Machine-learning estimates, not calculations

Crystal, Theory, Remark, Work of separation [J/m²]
Fm-3m Pb(100) on R-3m GaGeTe(0001), surrogate r²SCAN+rVV10, this method failed a lab check: work of separation, 0.34
orthorhombic CsCuO(010)/trigonal Ho2O2Se(01-11), surrogate r²SCAN+rVV10, -, 0.45
Ba(110) bonded to B-ended YB2(0001), surrogate r²SCAN+rVV10, "this method has passed no lab check, and failed one on pairs that react", 3.22
Ga(010) bonded to ε-TaN-structured TaN(10−11), surrogate r²SCAN+rVV10, "this method has passed no lab check, and failed one on pairs that react", 2.19
Pnma Ru2Si(010) on I4/mmm Hf3Te2(001), surrogate r²SCAN+rVV10, -, 1.19
hexagonal La(0001)/hexagonal YB2(11-20), surrogate r²SCAN+rVV10, -, 2.53
Fm-3m Yb(111) on C2/m TaSb2(10-1), surrogate r²SCAN+rVV10, -, 2.05
cubic KMgH3(110)/tetragonal Nd2O2Te(103), surrogate r²SCAN+rVV10, -, 0.83